Within ML-r2SCAN, the interchange of one F atom and one Si atom in Mg8HfSi7F48 [R-3] (charge: 0) is found to have an antisite pair formation energy (nearby sites) of 9.36 eV.

Within ML-r2SCAN, Sn and In on each other's sites in InSn3 [P6/mmm] (charge: 0) is found to have an antisite pair formation energy (nearby sites) of 0.21 eV.

Within ML-r2SCAN, the interchange of one Mg atom and one Y atom in Y11Mg2Si10 [C2/m] (charge: 0) is found to have an antisite pair formation energy (nearby sites) of 1.12 eV.

The interchange of one Ga atom and one Pd atom in Ir2PdGa [Fm-3m] (charge: 0) was studied in ML-r2SCAN, where its antisite pair formation energy (nearby sites) equals 0.34 eV.

Within ML-r2SCAN, the interchange of one Mn atom and one Au atom in MnNiAu [Cmcm] (charge: 0) is found to have an antisite pair formation energy (nearby sites) of 0.49 eV.

The interchange of one O atom and one Y atom in GdY3O6 [C2] (charge: 0) was studied in ML-r2SCAN, where its antisite pair formation energy (nearby sites) equals 9.44 eV.

The interchange of one P atom and one Mn atom in Mn3PC [Pm-3m] (charge: 0) was studied in ML-r2SCAN, where its antisite pair formation energy (nearby sites) equals 3.54 eV.

Within ML-r2SCAN, the interchange of one Cr atom and one Ga atom in Cr3GaC [Pm-3m] (charge: 0) is found to have an antisite pair formation energy (nearby sites) of 2.40 eV.

Within ML-r2SCAN, Ga and Ru on each other's sites in Hf2RuGa2 [P4/mbm] (charge: 0) is found to have an antisite pair formation energy (nearby sites) of 1.97 eV.

Within ML-r2SCAN, the interchange of one Mg atom and one Si atom in Mg2SiP4 [Pnma] (charge: 0) is found to have an antisite pair formation energy (nearby sites) of 1.90 eV.

The interchange of one Li atom and one Zr atom in Li8Zr7N12 [C2/m] (charge: 0) was studied in ML-r2SCAN, where its antisite pair formation energy (nearby sites) equals 1.66 eV.

Within ML-r2SCAN, the interchange of one Mn atom and one C atom in YMn2GaC [Cmcm] (charge: 0) is found to have an antisite pair formation energy (nearby sites) of 2.86 eV.